# Approximate values from a learned model for possibly hypothetical materials

When the (10-17) surface of Gd2MgTe in R-3m is calculated with ML-r2SCAN, the surface energy is 0.7 J/m². When the (10-11) surface of HfTiGe in P-62m is calculated with an ML model of the study of adsorption in HSE06+D4 (starting from r2SCAN's structures), the adsorption energy of S by HSE06+D4 is -3.9 eV. We ran ML-DD-RSH-CAM on a N_{O} center in monoclinic SrLaCuGaO5 in Cm, monoclinic (remark: further charges may be stable) and found that its transition level above valence band (0/-1) is 2.3 eV. We ran ML-r2SCAN on monoclinic Cd2PF2 in P2_1/c, monoclinic (remark: without LO-TO splitting) and found that its highest zone-center phonon frequency is 498 cm⁻¹. We ran ML-HSE06 on orthorhombic BaZn2O3 in Immm, orthorhombic and found that its electronic permittivity is 4.1. We ran ML-r2SCAN+rVV10 on the (015) surface of Ba5TeS4 in Immm (from the bulk band edges) and found that its ionization potential is 4.4 eV. When the (110) face of orthorhombic MnIn2O4 in Pbcn, orthorhombic is calculated with ML-r2SCAN+U, the surface energy is 1.1 J/m². When cubic Sc3AlN in Pm-3m, cubic is calculated with ML-PBEsol, the shear modulus is 94 GPa. We ran ML-r2SCAN on Ca2Rh5Si4 in Fmmm and found that its bulk modulus is 138 GPa. When Ti3MoGe2 in P-6m2 is calculated with ML-r2SCAN, the formation energy is -0.5 eV per atom. We ran ML-r2SCAN on WTeSe in C2/m and found that its resistivity at 300 K is 99 μΩ cm. When R-3m B6As(10-11) on I-42d AgInTe2(110) is calculated with ML-r2SCAN+rVV10 (remark: this method failed a lab check), the work of separation is 1.4 J/m². We ran an ML model of a dielectric-dependent hybrid + spin-orbit coupling on the β-Al0.5In0.25Ga1.25O3/β-AlGa0.75In0.25O3 heterojunction on a (010) β-Al0.75Ga1.25O3 substrate (remark: this method failed a lab check) and found that its hole barrier from the first layer into the second is 0.2 eV. We ran ML-r2SCAN on amorphous La50Si38Y12 oxide (remark: a learned potential made the glass) and found that its formation energy is -3.5 eV/atom. We ran ML-r2SCAN on the (001) face of orthorhombic Al3Ag11 in Cmmm, orthorhombic and found that its surface energy is 1.0 J/m². We ran ML-r2SCAN with HSE06 band edges on a P_{Al} center in chalcopyrite Ga0.5Al0.5P (in the growth regime where the defect forms most readily) (remark: further charges may be stable) and found that its formation energy with Fermi level in mid gap is 1.7 eV. We ran ML-r2SCAN+rVV10 on tetragonal Pb2ZrTiO6(100) [perovskite (110)] with a hexagonal MoS2(0001) overlayer (remark: this method failed a lab check) and found that its work of separation is 0.4 J/m². We ran ML-r2SCAN on the (100) surface of NaY(SeO3)2 in Pa-3 and found that its ionization potential is 6.4 eV. We ran ML-r2SCAN on W as a dilute alloying solute in Cu and found that its heat of solution from its element is 2.6 eV. We ran ML-r2SCAN+rVV10 on amorphous Zr0.72Ba0.2Ti0.08O1.8 (remark: a learned potential made the glass) and found that its formation energy is -3.6 eV/atom. We ran ML-r2SCAN on LiFePd2O4 in P4/nmm (at 300 K) and found that its isotopically pure lattice thermal conductivity is 26 W/(m K). We ran ML-RPBE on the (0001) face of trigonal Pt10As3Se17 in P3m1, trigonal and found that its adsorption energy of H by RPBE is -0.1 eV. When P6/mmm NdGa2(0001) on P4/nmm ThOS(001), fit 2 is calculated with ML-r2SCAN+rVV10 with HSE06 band edges (remark: this method failed a lab check; 4f levels left out), the electron barrier is -0.5 eV. When the single-layer arsenene/Au(110) interface is calculated with ML-r2SCAN+rVV10 with HSE06 band edges (remark: this method failed a lab check), the electron barrier is 0.6 eV.